Estimates, from a fitted model

# ML-estimated fundamental gap [electron volts]; ML-estimated thermal conductivity κ [W/(cm K)]
monoclinic Na0.95Tl0.05AsSe2 (Pc) | 1.73, 0.0075
Rb2SnBr5.76I0.24 | 2.58, 0.0053
Li2Ga2SnSe6 | 2.27, 0.019
NbMoO4 | 0.94, 0.040
Y0.4Tm0.6N (Fm-3m) | 1.74, 0.070
KSmGeS3.96Se0.04 | 3.03, 0.012
RbHgCl3 | 3.45, 0.008
Lu0.96Y0.04CoO3 | 1.43, 0.040
RbZnTeF | 2.52, 0.011
CaRuWO6 | 0.99, 0.039
Gd4TiS0.12Se3.88O4 | 0.35, 0.015
Cl0.06F0.94O2 | 3.68, 0.019
Li0.97Ag0.03SbSe2 | 0.79, 0.010
BaS3AgB | 2.83, 0.0074
Sn0.6Al0.4O2 | 4.40, 0.27
K2Mg2Si2S7 | 3.92, 0.014
NaGdSe2 | 3.02, 0.022
BeK2GeTe4 | 1.29, 0.010
NaLu(SeO4)2 | 4.84, 0.025
Ho2STe2 | 1.25, 0.013
Ge2Pt3S8 | 1.89, 0.070
RhS6Sc3 | 1.33, 0.033
Mg2Nb4O11 | 4.02, 0.035
KTlSnSe3 | 1.58, 0.0049
RbBaCl3 | 7.57, 0.010
Sm3Ga0.8Tl0.2O6 | 4.36, 0.024
Al0.75Cd0.55Sb0.45Te0.25 | 1.24, 0.025
Mn0.1Sn0.9Bi2Te4 | 0.18, 0.0074
hexagonal BaAs2S6 (P63/mcm) | 2.42, 0.014
K3Sb2Cl9 | 2.87, 0.0056
K3Ru2O4 | 0.76, 0.029
Sb2SOF2 | 2.90, 0.013